Machine-learning estimates, not calculations

* I4/mmm Gd2BiO2(101) on P-3m1 La2O3(0001): ML-predicted r²SCAN+rVV10 (remark: this method failed a lab check: work of separation) W_sep 1 J/m2
* CrSi2-type NbGe₂(101̄0) grown on tetragonal CuGaTe₂(110): ML-predicted r²SCAN+rVV10 (remark: this method failed a lab check: work of separation) W_sep 1.3 J/m2
* R-3m Bi(01-12) on Pnma IrGe(101): ML-predicted r²SCAN+rVV10 W_sep 1.7 J/m2
* cubic InSb(110) grown on rhombohedral NiBr₂(0001): ML-predicted r²SCAN+rVV10 W_sep 0.2 J/m2